amorphous Sn–As–Sb–Te (10 at.% Sn, 42 at.% As, 18 at.% Sb and 30 at.% Te)
functional: ML-r2SCAN+rVV10
remark: a learned potential made the glass
average coordination number: 3